Surrogate-model predictions

monoclinic HfO2 (space group P21/c), Mn substituting for Hf next to Zr replacing a Hf atom by estimated HSE06 => pair binding energy (Mn_Hf(-3) + Zr_Hf(0) → Mn_Hf–Zr_Hf(-3)) 0.11 eV